Estimates for ideal, clean interfaces

{"formula": "Pd3B(110)/LaP(100) interface", "xc": "ML-estimated r2SCAN+rVV10", "remark": "this method failed a lab check: work of separation", "work of separation [J/m²]": 2.08}